These calculated values have been blurred a little, so none is exact

[approximate HSE06] HfO2 [Pca21], N on O's site next to Si on Hf's site (remark: some electrons of N_O–Si_Hf(-2) may be the host's own): transition level above valence band (-1/-2) = 5.17 eV